Estimated by a model fitted to DFT

ML-HSE06 predicts that the Cu_i-K_i pair in α-Al2O3 (remark: shallow levels aren't counted) has a ε(+2/0) − E_V of 6.53 eV.

ML-HSE06 predicts that substitutional Se on the O sublattice next to an Y_Hf substitution in monoclinic HfO2 (remark: shallow levels aren't counted) has a +1/-1 charge-state transition energy above the VBM of 2.12 eV.

ML-HSE06 gives the N_O substitutional defect directly beside a single Cr interstitial in monoclinic ZrO2 (remark: shallow levels aren't counted) a ε(+7/+5) referenced to the valence band edge of 1 eV.

ML-estimated HSE06 gives Ca on Si's site next to interstitial Cu in 4H-SiC (P63mc) (remark: shallow levels aren't counted) a E(+1/0) − E_VBM of 0.55 eV.